Machine-learning estimates, not calculations

When P21/m ZrTe3(001) on Im-3m Nb(110) is calculated with ML-r2SCAN+rVV10, the interface separation energy is 1.8 J/m².